# Properties predicted by machine learning for materials that may not exist

NiPdF5 [P-1, no. 2] by ML-r²SCAN+U -> E_form -1.74 eV per atom
CrFeSb2F20(031) [Aea2, no. 41], from the bulk band edges by ML-DFT (r2SCAN) -> ionisation energy 10.08 eV
Cmc21 K2Se3(110) on I-42d CuGaSe2(101) by ML-r²SCAN+rVV10 with HSE06 band edges -> VBO (K2Se3 − CuGaSe2) -0.32 eV
interface between a-Hf0.8Sc0.2Se1.9 and 4H-SiC by ML-r²SCAN with hybrid band edges (remark: a learned potential made the glass; this method failed a lab check) -> CBO (barrier for electrons) 0.31 eV
non-crystalline zinc tungsten magnesium tin oxide (Zn0.55W0.2Mg0.14Sn0.11O1.51) by ML-DFT (r2SCAN) (remark: a learned potential made the glass) -> ε(0) 13.8
In(101) in contact with andalusite-structured Al2SiO5(101) by ML-r²SCAN+rVV10 with HSE06 band edges -> n-type SBH 2.44 eV
K0.5Na0.5TaO3/CaTiO3 on LaScO3(001) by an ML model of a dielectric-dependent hybrid + SOC (remark: this method failed a lab check) -> CBO (CaTiO3 − K0.5Na0.5TaO3) -0.01 eV
SrGa4S7 [Pmn2_1, no. 31] by ML-r²SCAN+rVV10 and PBEsol+U -> ion-clamped dielectric constant 5.46
Ag2WS4 [P-42m, no. 111] by ML-hybrid DFT (HSE06) -> ion-clamped dielectric constant 4.72
ZrS2(0001)/AlGaN2(010) [wurtzite (10-10)] interface by ML-r²SCAN+rVV10 with HSE06 band edges -> VBO (ZrS2 − AlGaN2) 0.18 eV
KTlBr4(101) [P2_12_12_1, no. 19] by ML-r²SCAN+rVV10 -> ionisation energy 6.96 eV
PbSn0.25Ti0.75O3/KTaO3 interface, (001) orientation, at the in-plane lattice constant of BiScO3 by an ML model of a dielectric-dependent hybrid + SOC (remark: this method failed a lab check) -> CBO (KTaO3 − PbSn0.25Ti0.75O3) 0.29 eV
V(AsO4)F [C2/c], (001) surface by ML-r²SCAN+rVV10 -> ionisation energy 7.58 eV
SrHfO3 [Pnma, no. 62], Nb incorporated on the Hf sublattice (NbHf) by ML-hybrid DFT (HSE06) (remark: further charges may be stable) -> charge-state transition level (−1/0) referenced to the VBM 4.73 eV
a-HfO2 with a largely disordered Ti3Al metal gate, interfacial oxygen 4.5 nm⁻² by ML-DFT (r2SCAN) (remark: a learned potential made the glass; this method failed a lab check) -> Φ_m,eff 3.69 eV
CoAl(110) in contact with monoclinic tungsten trioxide-structured WO3(010) by ML-r²SCAN+rVV10 with HSE06 band edges -> n-type SBH -0.10 eV